{"formula": "ScCu2Ga on BP(001)", "xc": "ML-r²SCAN", "interfacial energy γ [J/m^2]": 0.61}
{"formula": "ZnSnP2(100) [I-42d]/SnTe(100) [Fm-3m] junction", "xc": "ML-r²SCAN+rVV10 with HSE06 band edges", "valence band discontinuity ΔEv (positive if higher in the film) [eV]": -0.98}
{"formula": "La4As2TeS", "sg": "Imma", "xc": "ML-r²SCAN+rVV10", "formation energy [eV/atom]": -2.03}
{"formula": "a-Si0.45Ge0.35La0.2O1.031N0.58", "xc": "ML-r²SCAN+rVV10", "remark": "a learned potential made the glass", "density [g/cc]": 4.26}